Machine-learning estimates, not calculations

## Cmcm CrB(021) on P2/c MgWO4(010)
ML-r2SCAN+rVV10 results
remark: this method failed a lab check: work of separation
interfacial work of separation: 1.8 J m⁻²

## P63/mmc AuSn(0001) on Fd-3m LaNi2(100)
ML-r2SCAN+rVV10 results
interfacial work of separation: 3 J m⁻²

## Ir(001) on TiO$_{2}$(101) (rutile type)
ML-r2SCAN+rVV10 results
remark: this method failed a lab check: a work of adhesion's change between two substrates
interfacial work of separation: 2.1 J m⁻²

## hexagonal WC(10$\bar{1}$1)/orthorhombic Rb$_{2}$PtS$_{2}$(001) interface
ML-r2SCAN+rVV10 results
remark: this method failed a lab check: work of separation
interfacial work of separation: 0.4 J m⁻²